Neural-network predictions for real and hypothetical materials.

We ran ML-r²SCAN+rVV10 with HSE06 band edges on the rhombohedral Sr3P2O8(0001)/rhombohedral KYS2(0001) heterojunction and found that its valence offset (film less substrate) is -1.66 eV.

When the rhombohedral RbHoSe2(10-14)/rhombohedral MoS2(0001) heterojunction is calculated with ML-r²SCAN+rVV10 with HSE06 band edges (remark: 4f levels left out), the valence offset (film less substrate) is 0.59 eV.

When the rhombohedral ZnTiO3(0001)/Pb2SnO5(100) [Aem2] heterojunction is calculated with ML-r²SCAN+rVV10 with HSE06 band edges, the valence offset (film less substrate) is -0.58 eV.

We ran ML-r²SCAN+rVV10 with HSE06 band edges on P-31m CaSb2O6(11-20) on P63/mmc Al5C3N(0001) and found that its valence offset (film less substrate) is -3.15 eV.

We ran ML-r²SCAN+rVV10 with HSE06 band edges on the trigonal Pr2O2Se(01-11)/tetragonal HgCdTe2(100) [zincblende (110)] heterojunction (remark: 4f levels left out) and found that its valence offset (film less substrate) is -0.72 eV.

When the cubic ZnS(100)/rhombohedral CdCN2(11-20) heterojunction is calculated with ML-r²SCAN+rVV10 with HSE06 band edges, the valence offset (film less substrate) is 0.10 eV.

We ran ML-r²SCAN+rVV10 with HSE06 band edges on the orthorhombic LaInO3(001)/cubic BaSnO3(110) heterojunction and found that its valence offset (film less substrate) is 0.71 eV.

We ran ML-r²SCAN+rVV10 with HSE06 band edges on the tetragonal LaOBr(001)/orthorhombic CaNb2O6(010) heterojunction and found that its valence offset (film less substrate) is 0.78 eV.

When the hexagonal CdS(10-10)/tetragonal CuGaSe2(101) heterojunction is calculated with ML-r²SCAN+rVV10 with HSE06 band edges, the valence offset (film less substrate) is -1.04 eV.

When the rhombohedral CdCl2(0001)/cubic SrTiO3(110) heterojunction is calculated with ML-r²SCAN+rVV10 with HSE06 band edges, the valence offset (film less substrate) is -1.91 eV.

We ran ML-r²SCAN+rVV10 with HSE06 band edges on the tetragonal TeO2(110)/hexagonal Zr2N2S(0001) heterojunction and found that its valence offset (film less substrate) is -1.23 eV.

When the hexagonal GaN(11-20)/rhombohedral Ba3P2O8(0001) heterojunction is calculated with ML-r²SCAN+rVV10 with HSE06 band edges, the valence offset (film less substrate) is 1.53 eV.

When the hexagonal InGaO3(11-20)/hexagonal InN(10-10) heterojunction is calculated with ML-r²SCAN+rVV10 with HSE06 band edges, the valence offset (film less substrate) is -1.49 eV.

We ran ML-r²SCAN+rVV10 with HSE06 band edges on the cubic SrO(100)/tetragonal Ba2CaWO6(001) heterojunction and found that its valence offset (film less substrate) is 0.42 eV.

When P212121 ZnO2H2(101) on 4H SiC(11-20) is calculated with ML-r²SCAN+rVV10 with HSE06 band edges, the valence offset (film less substrate) is -2.83 eV.

When the tetragonal ThOTe(001)/cubic SrO(100) heterojunction is calculated with ML-r²SCAN+rVV10 with HSE06 band edges, the valence offset (film less substrate) is -0.03 eV.

We ran ML-r²SCAN+rVV10 with HSE06 band edges on the cubic AlAs(110)/tetragonal Sr4As2O(001) heterojunction, lattice match 2 and found that its valence offset (film less substrate) is -0.54 eV.

We ran ML-r²SCAN+rVV10 with HSE06 band edges on P63/mmc MoS2(0001) on Pca21 ZrO2(210) and found that its valence offset (film less substrate) is 1.60 eV.

When Fm-3m LiF(100) on R-3m NiBr2(0001) is calculated with ML-r²SCAN+rVV10 with HSE06 band edges, the valence offset (film less substrate) is -2.20 eV.

When the cubic AgCl(100)/cubic SiGe(110) heterojunction, lattice match 2 is calculated with ML-r²SCAN+rVV10 with HSE06 band edges, the valence offset (film less substrate) is -1.52 eV.

We ran ML-r²SCAN+rVV10 with HSE06 band edges on the orthorhombic YF3(101)/orthorhombic Al4CO4(110) heterojunction and found that its valence offset (film less substrate) is -4.26 eV.

We ran ML-r²SCAN+rVV10 with HSE06 band edges on the orthorhombic Sb2Se3(100)/rhombohedral NaHoS2(10-14) heterojunction (remark: 4f levels left out) and found that its valence offset (film less substrate) is 0.32 eV.

We ran ML-r²SCAN+rVV10 with HSE06 band edges on the monoclinic Y2Si2O7(110)/hexagonal Li3P(0001) heterojunction and found that its valence offset (film less substrate) is -3.87 eV.

We ran ML-r²SCAN+rVV10 with HSE06 band edges on the orthorhombic AlInN2(110) [wurtzite (10-10)]/tetragonal BaTiO3(100) heterojunction and found that its valence offset (film less substrate) is 1.10 eV.